Estimates, from a fitted model

For each compound: ML-estimated stiffness coefficient C11 [gigapascals]; ML-estimated elastic modulus E [GPa]; ML-estimated temperature of fusion [K]; ML-estimated mean atomic volume [Å³]
intermetallic Cu$_{0.92}$Au$_{0.08}$ | 180 130 1300 12.20
intermetallic CrIn$_{0.6}$Ga$_{1.4}$ | 140 120 1000 16.73
In3Ga4As7 | 100 90 1200 24.8
Bi$_{2}$Te$_{0.8}$S$_{0.2}$Se$_{2}$ | 80 50 920 29.6
rubidium potassium chloride Rb$_{0.05}$K$_{0.95}$Cl | 40 23 990 31.6
molybdenum carbide MoC | 618 546 2900 10.25
Cl$_{6}$Se | 13 12 260 27.6
Nb3Sn0.99Al0.01 | 240 110 2100 18.47
intermetallic Cu$_{0.99}$Au$_{0.01}$ | 170 130 1300 11.82
lanthanum strontium zinc oxide La$_{1.87}$Sr$_{0.13}$ZnO$_{4}$ | 200 150 1900 14.76
P6$_{3}$/mmc F$_{2}$ | 6.7 9 76 15.11
B$_{2}$CCo$_{2}$Lu | 320 220 1900 10.46
B$_{3}$Ca$_{3}$InO$_{9}$ | 160 120 1800 11.60
La3YO6 | 190 130 2500 17.22